Task: estimate the ML-r2SCAN+rVV10 result for a Rh(111) contact to 1L GaSe.
Answer: rigid work of separation 1.15 J/m²

Q: What does ML-r2SCAN+rVV10 give for monolayer WS2 on Ag(110)?
A: The rigid work of separation is 0.70 J/m².

Task: estimate the ML-r2SCAN+rVV10 result for a Ta2Se contact to 1L WS2.
Answer: rigid work of separation 0.34 J/m²

Q: What does ML-r2SCAN+rVV10 give for a NbSe2 contact to 1L BiOI?
A: The rigid work of separation is 0.24 J/m².

Q: What does ML-r2SCAN+rVV10 give for monolayer WSi2N4 on NbSe2?
A: The rigid work of separation is 0.31 J/m².

Task: estimate the ML-r2SCAN+rVV10 result for a Hf(10-10) contact to 1L InSe.
Answer: rigid work of separation 5.03 J/m²

Task: estimate the ML-r2SCAN+rVV10 result for a VN(100) contact to 1L SnO.
Answer: rigid work of separation 0.56 J/m²

Q: What does ML-r2SCAN+rVV10 give for an Au(110) contact to 1L ZrS2?
A: The rigid work of separation is 0.82 J/m².